Machine-learning estimates, not calculations

formula, symmetry, case, functional, result
wurtzite ZnO, -, As_O-Re_Zn pair, ML-predicted HSE06, energy released by the reaction As_O(0) + Re_Zn(+3) → As_O–Re_Zn(+3) 0.96 eV
m-HfO2, -, single Ca atom replacing Hf and the Fe-on-Hf substitution side by side, surrogate HSE06, equilibrium binding energy at mid-gap -0.24 eV
anatase TiO2, I41/amd, substitutional Ag on the Ti sublattice next to a Ti vacancy, estimated HSE06, fixed-charge binding energy for Ag_Ti(-3) + v_Ti(0) → Ag_Ti–v_Ti(-3) 0.61 eV
rutile GeO2, P42/mnm, Mg on Ge's site next to interstitial Cu, ML-predicted HSE06, binding energy with the Fermi level at the valence band's top 1.05 eV
diamond cubic Si, Fd-3m, complex of Be at a Si site and Te in place of one Si atom, surrogate HSE06, pair binding energy for a Fermi level at the conduction band's bottom 1.55 eV
wurtzite AlN, -, As on N's site next to Na on Al's site, ML-HSE06, binding energy (positive if they attract) (As_N(+1) + Na_Al(-1) → As_N–Na_Al(0)) 2.4 eV
4H-SiC, -, F in place of one C atom next to S substituting for C, ML-predicted HSE06, binding energy when E_F lies at the conduction band's bottom 1.66 eV
wurtzite GaN, P63mc, S_N-V_Ga complex, surrogate HSE06, fixed-charge binding energy (q = -1) 2.58 eV
bixbyite In2O3, -, Si on In's site next to interstitial H, estimated HSE06, binding energy (positive if they attract) (Fermi level at the host's own trapped hole's level) 0.3 eV
rock-salt MgO, -, substitutional Ga on the O site as a nearest neighbour of P on the O sublattice, surrogate HSE06, binding energy in the neutral charge state 2.52 eV
tetragonal SrTiO3, I4/mcm, N at an interstitial site and substitutional Cl on the O site on neighbouring sites, estimated HSE06, energy released by the reaction Cl_O(+1) + N_i(+3) → Cl_O–N_i(+4) -0.14 eV
zinc-blende ZnSe, -, B substituting for Zn next to In on the Zn site, surrogate HSE06, binding energy (positive if they attract) (B_Zn(+1) + In_Zn(+1) → B_Zn–In_Zn(+2)) -0.19 eV